Rough figures, taken from calculations and perturbed at random

Calculations on Ca on Al's site next to F on O's site in α-Al2O3 with approximate HSE06 yield a pair binding energy (Ca_Al(+1) + F_O(+1) → Ca_Al–F_O(+2)) of -0.11 eV.